Predictions of a model fitted to DFT for known or invented materials (not first-principles results)

With ML-DFT (r2SCAN), we obtain for Y$_{2}$O$_{2}$Te [I4/mmm] (at a temperature of 300 K) a κ$_{L}$ (isotopically pure) of 6.5 W/m-K.
With ML-DFT (r2SCAN), we obtain for Y$_{2}$CF$_{2}$ [P-3m1] (at a temperature of 300 K) a κ$_{L}$ (isotopically pure) of 7.4 W/m-K.
Calculations on FeIn$_{2}$WO$_{8}$ [Cmmm] (at a temperature of 300 K) with ML-r²SCAN+U yield a κ$_{L}$ (isotopically pure) of 7.0 W/m-K.
With ML-DFT (r2SCAN), we obtain for CsLuMg$_{4}$S$_{6}$ [R-3m] (temperature: 300) an average lattice thermal conductivity κ$_{L}$ at 300 K without isotope scattering (Boltzmann transport equation, r2SCAN) of 7.1 W/m-K.